Output of a DFT surrogate (not simulated directly)

Co–Si–P metallic glass (64 at.% Co, 7 at.% Si and 29 at.% P)
functional: ML-r²SCAN
remark: a learned potential made the glass; the modulus is about 15% above a fully relaxed glass's
Young's modulus: 181 GPa

a-Ni–Si–N (8 at.% Ni, 73 at.% Si and 19 at.% N, ρ = 2.483 g/cm³)
functional: ML-r2SCAN+rVV10
remark: a learned potential made the glass
Young's modulus: 137 GPa

amorphous Ge42O58 at 2.113 g/cm³
functional: ML-r2SCAN+rVV10
remark: a learned potential made the glass
Young's modulus: 60 GPa

amorphous Zn61Ga22Si14Ge3 oxide
functional: ML-r2SCAN+rVV10
remark: a learned potential made the glass
Young's modulus: 89 GPa

a-AlSiHfOx (Al:Si:Hf = 65:28:7)
functional: ML-r2SCAN+rVV10
remark: a learned potential made the glass
Young's modulus: 124 GPa

a-TaMgZrZnOx (Ta:Mg:Zr:Zn = 36:30:25:9)
functional: ML-r2SCAN+rVV10
remark: a learned potential made the glass
Young's modulus: 115 GPa

Co–Ti–Zr–B metallic glass (70 at.% Co, 7 at.% Ti, 5 at.% Zr and 18 at.% B)
functional: ML-r²SCAN
remark: a learned potential made the glass; the modulus is about 15% above a fully relaxed glass's
Young's modulus: 169 GPa

a-SiInBaOx (Si:In:Ba = 59:21:20)
functional: ML-r2SCAN+rVV10
remark: a learned potential made the glass
Young's modulus: 62 GPa

amorphous Al71B29 oxynitride with 41% N
functional: ML-r2SCAN+rVV10
remark: a learned potential made the glass
Young's modulus: 166 GPa

a-B-Si-Zr-O-N (cation ratio B:Si:Zr = 63:25:12, N/(N+O) = 0.05)
functional: ML-r2SCAN+rVV10
remark: a learned potential made the glass
Young's modulus: 46.2 GPa

a-B-Ti-Si-O-N (cation ratio B:Ti:Si = 41:38:21, N/(N+O) = 0.11)
functional: ML-r2SCAN+rVV10
remark: a learned potential made the glass
Young's modulus: 74 GPa

amorphous Al40Si31La29 oxide
functional: ML-r2SCAN+rVV10
remark: a learned potential made the glass
Young's modulus: 88 GPa

a-Si-Ti-O-N (cation ratio Si:Ti = 73:27, N/(N+O) = 0.46)
functional: ML-r2SCAN+rVV10
remark: a learned potential made the glass
Young's modulus: 142 GPa

a-Zr–Sb–S (41 at.% Zr, 8 at.% Sb and 51 at.% S)
functional: ML-r2SCAN+rVV10
remark: a learned potential made the glass
Young's modulus: 80 GPa

amorphous Zr42La32Ti26 oxide
functional: ML-r2SCAN+rVV10
remark: a learned potential made the glass
Young's modulus: 110 GPa

a-TiAlSiPOx (Ti:Al:Si:P = 34:34:28:4)
functional: ML-r2SCAN+rVV10
remark: a learned potential made the glass
Young's modulus: 97 GPa